About these data: all values are estimated by a machine-learned model of the named method and are neither calculated nor measured. Some random noise has been added.

The ML-predicted HSE data give the E_b (positive means attraction) for neutral defects for Fe on Si's site next to Sr on Si's site in diamond cubic Si (Fd-3m) as 2.1 eV.
Modelling the S_Si-Na_i complex in diamond cubic Si (Fd-3m, no. 227) with ML-predicted HSE, one finds that the binding energy of the complex for neutral pair from neutral constituents (energy released on pairing) is 0.8 eV.
Within ML-predicted HSE, the pairing energy (neutral pair from neutral constituents, positive if bound) for a pair made of substitutional Cu on the Ge site and substitutional Mg on the Ge site in zinc-blende SiGe (atomically ordered alloy) comes to about 0.8 eV.
The ML-predicted HSE data give the pairing energy (neutral defects, > 0 is attractive) for a Na–C defect pair (Na_i–C_Ge) in zincblende Si0.5Ge0.5 (compositionally ordered alloy) as about 0.1 eV.
The ML-predicted HSE data give the complex binding energy (energy cost of separating the pair) for neutral defects for a complex of a substitutional W impurity and an interstitial Mn atom in diamond cubic silicon (Fd-3m) as 2.0 eV.
[ML-predicted HSE] The interstitial-to-cluster binding energy for the Cl interstitial held at a vacancy with two In on neighbouring lattice sites in diamond cubic Si (Fd-3m) (remark: all defects neutral) is about 3.43 eV.
In the case of a vacancy decorated with one C and two Se on adjacent substitutional sites in diamond-cubic germanium (Fd3̄m), the cluster binding energy (isolated neutral vacancy and dopants minus the neutral cluster) from ML-predicted HSE is about 4.9 eV.
We consider Pd at an interstitial site added to the vacancy-dopant cluster Sn2V in diamond-cubic Ge (Fd-3m) (remark: all defects neutral), for which the ML-predicted HSE stepwise interstitial binding energy is 2.7 eV.
For a pair made of manganese at a substitutional site and cadmium at a substitutional site in diamond cubic elemental silicon, the ML-predicted HSE pair binding energy (neutral defects, energy cost of separating the pair) is 0.5 eV.
With the ML-predicted HSE functional, the binding energy (positive if they attract) (between neutral defects) for a substitutional Cr dopant neighboring an interstitial Ta atom (Cr_Si–Ta_i) in diamond cubic Si works out to 2.57 eV.
Result for the vacancy-dopant cluster TeSV in α-germanium (remark: all defects neutral), ML-predicted HSE level, total binding energy: 4.7 eV.
ML-predicted HSE | the Ga-Sn pair (GaSi–SnSi) in zinc blende SiGe (F-43m, ordered alloy phase) | binding energy Eb for neutral pair from neutral constituents (energy released on pairing) | 0.0 eV
In the ML-predicted HSE description of interstitial Mn attached to a single Be3V defect in diamond cubic Si (Fd-3m, no. 227), the trapping energy (energy released when the neutral cluster binds one more neutral interstitial) is 2.1 eV.
